Predictions of a model fitted to DFT (not simulated directly).

Ag(001) on LaPO4(001) (monazite structure) was studied in ML-r²SCAN+rVV10 with HSE06 band edges, where its φBn equals 3.07 eV. Within ML-r²SCAN+rVV10 with HSE06 band edges, the Ag(111)/K-terminated cubic perovskite-type KMgF3(001) interface is found to have a φBn of 5.52 eV. Within ML-r²SCAN+rVV10 with HSE06 band edges, the Pt(111)/scheelite-type PbWO4(001) interface is found to have a φBn of 2.17 eV. Within ML-r²SCAN+rVV10 with HSE06 band edges, Ta(110) on MgWO4(−111) (wolframite structure) is found to have a φBn of 0.72 eV. the Ta(110)/B-type pentoxide-type Ta2O5(110) interface was studied in ML-r²SCAN+rVV10 with HSE06 band edges, where its φBn equals 0.69 eV. Within ML-r²SCAN+rVV10 with HSE06 band edges, the Zn(0001)/cubic perovskite-type KTaO3(110) interface is found to have a φBn of -0.46 eV. Within ML-r²SCAN+rVV10 with HSE06 band edges, the Rh(001)/wolframite-type ZnWO4(010) interface is found to have a φBn of 0.82 eV. the Pt(111)/fluorite-type CaF2(110) interface was studied in ML-r²SCAN+rVV10 with HSE06 band edges, where its φBn equals 5.62 eV. Within ML-r²SCAN+rVV10 with HSE06 band edges, Mg(0001) on CaZrO3(001) (orthorhombic perovskite structure) is found to have a φBn of 0.90 eV. Within ML-r²SCAN+rVV10 with HSE06 band edges, the Nb(110)/X1 oxyorthosilicate-type La2SiO5(100) interface is found to have a φBn of 1.80 eV. Within ML-r²SCAN+rVV10 with HSE06 band edges, the Pt3Sn(111)/fluorite-type ThO2(111) interface is found to have a φBn of 3.14 eV. the Os(0001)/trigonal boria-type B2O3(01−11) interface was studied in ML-r²SCAN+rVV10 with HSE06 band edges, where its φBn equals 3.66 eV. AgMg(110) on BN(0001) (layered boron nitride structure) was studied in ML-r²SCAN+rVV10 with HSE06 band edges, where its φBn equals 2.83 eV. Within ML-r²SCAN+rVV10 with HSE06 band edges, the Au(001)/fluorite-type ThO2(111) interface is found to have a φBn of 3.19 eV. the Ag(111)/olivine-type Mg2SiO4(100) interface was studied in ML-r²SCAN+rVV10 with HSE06 band edges, where its φBn equals 3.73 eV. the Sb(0001)/wurtzite-type AlN(10−10) interface was studied in ML-r²SCAN+rVV10 with HSE06 band edges, where its φBn equals 3.17 eV.